Calculated results with some random noise added

1. monoclinic HfO2, Ba on Hf's site next to S on O's site: approximate HSE06 (remark: Ba_Hf–S_O(+4) may not be converged; the host may rearrange around Ba_Hf(0)) energy gain upon Ba_Hf(0) + S_O(+4) → Ba_Hf–S_O(+4) 4.37 eV
2. 4H-SiC, one Ga atom in place of a host Si atom and Ti at a site normally held by Si on neighbouring sites: approximate HSE06 binding energy when E_F lies at the valence band's top 0.11 eV
3. Hf0.5Zr0.5O2 in hafnia's polar orthorhombic form, with Hf and Zr in alternate (001) planes, H at an interstitial site directly beside the Mg_Hf substitutional defect: approximate HSE06 binding energy associated with Mg_Hf(-2) + H_i(-1) → Mg_Hf–H_i(-3) -0.02 eV